Task: estimate the ML-r2SCAN with HSE06 band edges result for the 3C-SiC(001)/HfIr3 interface (remark: this method failed a lab check).
Answer: n-SBH 0.6 eV

Task: estimate the ML-r2SCAN with HSE06 band edges result for the Ga2AsP(001)/tantalum trialuminide interface (remark: this method failed a lab check).
Answer: n-SBH 0.8 eV

Q: What does ML-r2SCAN with HSE06 band edges give for the O-terminated diamond(111)/Ti3Pd5 interface (remark: this method failed a lab check)?
A: The n-SBH is 3.1 eV.

Q: What does ML-r2SCAN with HSE06 band edges give for Mg2La on Si(111), with segregated W (remark: this method failed a lab check)?
A: The n-SBH is 0.4 eV.

Task: estimate the ML-r2SCAN with HSE06 band edges result for the silicon(111)/Pd2As interface, with Zn segregation (remark: this method failed a lab check).
Answer: n-SBH 0.6 eV

Task: estimate the ML-r2SCAN with HSE06 band edges result for the zinc oxide (0001)/Ti2AlN interface (remark: this method failed a lab check).
Answer: n-SBH -0.6 eV

Task: estimate the ML-r2SCAN with HSE06 band edges result for the N-terminated diamond(001)/VSn2 interface (remark: this method failed a lab check).
Answer: n-SBH 3.3 eV

Q: What does ML-r2SCAN with HSE06 band edges give for the silicon(001)/magnesium diboride interface, with H segregation (remark: this method failed a lab check)?
A: The n-SBH is 0.4 eV.